formula  symmetry  theory  r2SCAN band gap without spin-orbit coupling [eV]
AgInTe2O8  P2/c  ML-DFT-r2SCAN  0.18
gadolinium scandium oxide (Gd3ScO6)  Cmc2_1  ML-DFT-r2SCAN  4.10
CaCuScTeS2  Cmcm  ML-DFT-r2SCAN  0.49
Tl2Au2SnS6  P-31m  ML-DFT-r2SCAN  0.90
barium molybdenum titanium oxide (BaMoTiO6)  P312  ML-DFT-r2SCAN  2.82
NOAlF4  I4cm  ML-DFT-r2SCAN  2.71
Cs2B5H3N5F5  P2/m  ML-DFT-r2SCAN  5.25
CsK2Rb2Na3Li4Se6  P-1  ML-DFT-r2SCAN  2.68
rubidium lithium calcium arsenide (RbLiCa2As2)  P-3m1  ML-DFT-r2SCAN  1.75
CsRbPdBr2F2  P6_3mc  ML-DFT-r2SCAN  1.86
La2In2Si3O12  Cc  ML-DFT-r2SCAN  4.19
barium yttrium copper oxide (BaY2CuO5)  Immm  ML-DFT-r2SCAN  1.41